Machine-learning estimates for possibly hypothetical materials

We ran an ML model of a dielectric-dependent hybrid with spin–orbit coupling on SrTiO₃/LaGa₀.₅Al₀.₅O₃ (substrate: SrZrO₃(001)) (remark: this method failed a lab check) and found that its conduction band offset ΔEc (positive if lower in SrTiO₃) is 1.64 eV. When melt-quenched amorphous Si₀.₇₁Al₀.₂₉O₁.₀₂₆N₀.₅₅₃ is calculated with ML-r²SCAN+rVV10 (remark: a learned potential made the glass), the mass density is 2.77 g/cm3. We ran ML-hybrid DFT (HSE06) on Er7Mn8O24 (Pm) (remark: 4f levels left out) and found that its estimated band gap is 0.57 eV. When Ta₆V₆MoC₃ (#2) is calculated with ML-DFT (r2SCAN), the elastic shear modulus is 103 GPa.